Learned estimates of DFT results for known or invented materials (not simulated directly)

When SrYCuSe₃ in Cmcm is calculated with ML-DFT (r2SCAN) (remark: without LO-TO splitting), the maximum zone-center phonon frequency (no LO-TO splitting) is 205 cm⁻¹.

We ran ML-DFT (r2SCAN) on ScNi₂ in contact with InP (110) and found that its interface energy E_int is -0.2 J/m^2.

We ran ML-DFT (r2SCAN) on Sr₅VAs₅ in Pbcm and found that its hole eff. mass is 1.4 m_e.

We ran ML-DFT (r2SCAN) on ZrRhAuZn in I4̄m2 and found that its shear modulus G is 43 GPa.